Note: every value here is a machine-learned estimate of the named method's result; none was calculated or measured. Some random noise has been added.

Property: pair binding energy; system: a single Be atom replacing Si and Bi substituting for O side by side in α-quartz SiO2 (remark: all defects neutral); ML-predicted HSE06 value: 5.8 eV.
Modelling a vacancy left by a missing N atom paired with an interstitial Ta atom at nearest-neighbour distance in orthorhombic Si2N2O with ML-predicted HSE06, one finds that the binding energy (drop in energy from two distant neutral defects to one neutral pair) is about 4.2 eV.
The value we adopt for the ML-predicted HSE06 pair stabilization energy (energy saved by combining two neutral defects into a neutral complex) of C with an extra Cl atom between lattice sites sitting right next to the As_C substitutional defect is 4.3 eV.
The ML-predicted HSE06 result for the pair binding strength (energy by which the neutral pair lies below its separate neutral constituents) of an empty Te lattice site and the In_Te substitutional defect in adjacent positions in the monolayer MoTe2 lattice is 0.1 eV.
